Estimates, from a fitted model

Columns: ML-estimated bulk modulus [GPa]; ML-estimated formation enthalpy per atom [eV/atom]
CsBiSiO4 = 36.9 -2.27
ZnPCo = 131 -0.44
EuNO4 = 67 -1.69
GaGdTe = 56 -1.14
TiTe2O8 = 99 -1.63
NaSc0.4Tb0.6S2 = 51 -2.06
FeCu3 = 136 0.08
Pr0.05Eu0.95Si0.48Pd3 (Pm-3m) = 116 -0.78
Er0.9Y0.1Si1.67 = 95 -0.67
Li2Mg2Ge2Ni = 62 -0.36
Fe2Mn = 135 -0.02
magnesium germanium phosphide = 71 -0.41